formula  space group  functional  result
cubic Fe₃Hf  Pm-3m  ML-DFT-r2SCAN  mean linear CTE at 300 K 11.6 ppm/K
tetragonal CaO₄Pd₂  I4/mmm  ML-DFT-r2SCAN  mean linear CTE at 300 K 9.0 ppm/K
tetragonal CuGa₃In₉Y  P-4m2  ML-DFT-r2SCAN  mean linear CTE at 300 K 18.7 ppm/K
hexagonal Rh₂Sn₃SrTl₂  P6/mmm  ML-r2SCAN, quasi-harmonic to first order  mean linear thermal expansion coefficient at 300 K from r2SCAN 17.2 ppm/K
cubic Ir₇NiSi₁₆  Fm-3m  ML-DFT-r2SCAN  mean linear CTE at 300 K 7.1 ppm/K
cubic BaCa₉Sr₃TaW₂  Fd-3m  ML-DFT-r2SCAN  mean linear CTE at 300 K 16.0 ppm/K
MnNi2Zn3  Pnma  ML-r2SCAN, quasi-harmonic to first order  mean linear thermal expansion coefficient at 300 K from r2SCAN 15.3 ppm/K
monoclinic GdMoO₆V  C2  ML-r2SCAN+U  mean linear CTE at 300 K 6.2 ppm/K
KFeSe2  Cmc21  ML-r2SCAN+rVV10  mean linear CTE at 300 K 21.2 ppm/K
monoclinic NdO₃Sr  P2₁/c  ML-r2SCAN, quasi-harmonic to first order  mean linear thermal expansion coefficient at 300 K from r2SCAN 9.8 ppm/K
orthorhombic AsHfTi  Cmmm  ML-r2SCAN, quasi-harmonic to first order  mean linear thermal expansion coefficient at 300 K from r2SCAN 8.1 ppm/K
antiperovskite CInY₃  -  ML-r2SCAN, quasi-harmonic to first order  mean linear thermal expansion coefficient at 300 K from r2SCAN 7.9 ppm/K
trigonal H₆K₂PtS₆  P-3  ML-DFT-r2SCAN  mean linear CTE at 300 K 30.1 ppm/K
cubic Hf₄Ir₇Si₆  Im-3m  ML-DFT-r2SCAN  mean linear CTE at 300 K 7.2 ppm/K
Ba3HgTl  Cmcm  ML-r2SCAN, quasi-harmonic to first order  mean linear thermal expansion coefficient at 300 K from r2SCAN 21.5 ppm/K
ZrCoSb  F-43m  ML-DFT-r2SCAN  mean linear CTE at 300 K 7.9 ppm/K
YHf3N4  P63/mmc  ML-r2SCAN, quasi-harmonic to first order  mean linear thermal expansion coefficient at 300 K from r2SCAN 6.6 ppm/K
MoAlP  Pnma  ML-r2SCAN, quasi-harmonic to first order  mean linear thermal expansion coefficient at 300 K from r2SCAN 7.3 ppm/K
tetragonal Ga₃Nb₅  I4/mcm  ML-DFT-r2SCAN  mean linear CTE at 300 K 7.5 ppm/K
AlSbO3  Pmn21  ML-r2SCAN, quasi-harmonic to first order  mean linear thermal expansion coefficient at 300 K from r2SCAN 4.9 ppm/K
GaNi2  Pnnm  ML-r2SCAN, quasi-harmonic to first order  mean linear thermal expansion coefficient at 300 K from r2SCAN 13.1 ppm/K
triclinic Ba₂O₇Sb₂  P-1  ML-DFT-r2SCAN  mean linear CTE at 300 K 9.7 ppm/K
trigonal Al₁₅Ga₅P₁₂  P-3m1  ML-DFT-r2SCAN  mean linear CTE at 300 K 8.3 ppm/K
tetragonal AlBHf₂S₄  I-4  ML-r2SCAN, quasi-harmonic to first order  mean linear thermal expansion coefficient at 300 K from r2SCAN 6.8 ppm/K
tetragonal BeGeP₂  I-42d  ML-DFT-r2SCAN  mean linear CTE at 300 K 5.1 ppm/K
Si7In  P-43m  ML-DFT-r2SCAN  mean linear CTE at 300 K 5.5 ppm/K
rhombohedral Al₂CoLi₄  R-3m  ML-r2SCAN, quasi-harmonic to first order  mean linear thermal expansion coefficient at 300 K from r2SCAN 27.6 ppm/K
monoclinic CuKNaO₇P₂  P2₁/c  ML-r2SCAN, quasi-harmonic to first order  mean linear thermal expansion coefficient at 300 K from r2SCAN 17.7 ppm/K
trigonal S₅Se₃Sn₂Ta₄  P-3  ML-r2SCAN+rVV10, quasi-harmonic to first order  mean linear thermal expansion coefficient at 300 K from r2SCAN 11.2 ppm/K
tetragonal AlCuGa  P4/nmm  ML-DFT-r2SCAN  mean linear CTE at 300 K 15.2 ppm/K
Al7BN8  Cm  ML-r2SCAN, quasi-harmonic to first order  mean linear thermal expansion coefficient at 300 K from r2SCAN 3.7 ppm/K
monoclinic CSn₂Ta₂  C2/m  ML-r2SCAN, quasi-harmonic to first order  mean linear thermal expansion coefficient at 300 K from r2SCAN 8.0 ppm/K